Estimates from a network trained on simulations for possibly hypothetical materials.

With ML-r2SCAN shifted to the HSE06 gap, we obtain for In3TiTaO9 [P21] an optical anisotropy Δn in the long-wavelength limit of 0.065.